Crystal & Space group & Functional & Product of resistivity and electron mean free path along the least favourable axis [×10⁻¹⁶ Ω m²] \\
\hline
Ga3 Ge1 Ir3 Pd6 Pt4 & P6_3/mmc, hexagonal & ML-DFT (r2SCAN) & 26 \\
O6 Sr2 Ti1 Zn1 & R-3m, rhombohedral & ML-DFT (r2SCAN) & 47 \\
La3 Ni2 Pd1 Sn3 & Pnn2, orthorhombic & ML-DFT (r2SCAN) & 83 \\
La5Ga2 & Ibam & ML-DFT (r2SCAN) & 31 \\
Ga3 Mg1 Sn4 Sr2 & P-4m2, tetragonal & ML-DFT (r2SCAN) & 120 \\
Au2 Cu1 Sr8 & R-3m, rhombohedral & ML-DFT (r2SCAN) & 37 \\
Li1 Se1 Sn2 Te3 & R-3m, rhombohedral & ML-r2SCAN+rVV10 & 46 \\
Fe1 La4 N1 Se2 & P2/m, monoclinic & ML-r2SCAN+rVV10 & 77 \\
C2 Cr1 Mo3 S2 & P3m1, trigonal & ML-DFT (r2SCAN) & 82 \\
Ba2 Sb3 Te5 & Ibam, orthorhombic & ML-r2SCAN+rVV10 & 202 \\
Ga4 La5 & P6_3/mcm, hexagonal & ML-DFT (r2SCAN) & 38 \\
Zr6Sc6ZnIn2Au & Pmm2 & ML-DFT (r2SCAN) & 55 \\
Ir4TeSeS2 & P2/m & ML-DFT (r2SCAN) & 59 \\
Cu2 Rh1 Sr1 & R-3m, rhombohedral & ML-DFT (r2SCAN) & 36 \\
Rh2 Sr1 Zr1 & P4/mmm, tetragonal & ML-DFT (r2SCAN) & 19 \\
Ge5 Pd10 Rh2 & C2/m, monoclinic & ML-DFT (r2SCAN) & 35 \\
Nb1 Ni1 Pd2 & I4/mmm, tetragonal & ML-DFT (r2SCAN) & 15 \\
As1 C2 Cr4 Se1 & P-6m2, hexagonal & ML-DFT (r2SCAN) & 73 \\
Ti3TcRh2 & P4/mmm & ML-DFT (r2SCAN) & 22 \\
Ni7 Pd8 Sn32 Zn1 & P-6m2, hexagonal & ML-DFT (r2SCAN) & 23 \\
Pd2 Ta3 Zr1 & Fmm2, orthorhombic & ML-DFT (r2SCAN) & 15 \\
NbGeRhPt & Pmmm & ML-DFT (r2SCAN) & 15 \\
As1 Mg1 Ta1 & P-62m, hexagonal & ML-DFT (r2SCAN) & 51 \\
Np2Rh2In & P4/mbm & ML-DFT (r2SCAN) & 29 \\
Co6 La5 Sn1 & Cmmm, orthorhombic & ML-DFT (r2SCAN) & 49 \\
Al2 La1 Rh2 & I4/mmm, tetragonal & ML-DFT (r2SCAN) & 20 \\
LaNi2Zn3 & P6/mmm & ML-DFT (r2SCAN) & 14 \\
C2 Ge1 Rh5 & Immm, orthorhombic & ML-DFT (r2SCAN) & 19 \\
Cr1 S4 Zr1 & P4/nmm, tetragonal & ML-r2SCAN+rVV10 & 174 \\
Ca5 Cu2 Zn1 & I4/mcm, tetragonal & ML-DFT (r2SCAN) & 24 \\
Fe1 Li10 Mn9 Sn2 Tl4 & Pnnm, orthorhombic & ML-DFT (r2SCAN) & 75 \\
Al1 Ni7 V16 Zr2 & P4mm, tetragonal & ML-DFT (r2SCAN) & 36 \\